ML-r2SCAN predicts that CeSc28ZnGa7Ni8 [Cmce] has an estimated band-gap energy of 0.00 eV.
ML-r2SCAN predicts that tetragonal Ga2Mg6Ba [P4/mmm, #123] has an estimated band-gap energy of 0.00 eV.